Estimates, from a fitted model

Columns: ML-estimated Debye temperature Θ_D [K]; ML-estimated formation enthalpy [eV/atom]; ML-estimated volume per atom [Å³]; ML-estimated thermal conductivity [W/(m K)]; ML-estimated shear modulus [GPa]
Ba0.801Yb0.089Ir4P12: 394 -0.74 16.34 7.4 90
AgMg2S4: 287 -1.0 20.4 1.80 20
Mn2Os2S7: 322 -0.62 16.97 4.53 52
YbSbPd2: 182 -0.9 18.44 11.7 29
NbInAs: 289 -0.45 19.10 5.5 61
EuFe2As1.88P0.12: 245 -0.68 18.35 2.84 35
Eu3Ni4B4: 330 -0.42 14.67 9.1 54
Rb3HI3Br: 114 -1.4 39.8 0.58 5.6
CsCaLuHg2S5: 190 -1.4 26.0 0.57 20
Zn0.2Hg0.8Se: 162 -0.33 27.2 0.86 17
AsPd3Sn2: 223 -0.51 18.17 15.8 34
MgAsPt: 240 -0.68 17.62 11.4 33
AuRu2: 345 0.20 14.78 46.4 100
Gd3Cu: 173 -0.15 28.1 4.52 17
S0.15Se0.85: 152 0.01 27.1 1.15 9
MoS1.7Se0.3: 305 -1.0 18.13 38.8 39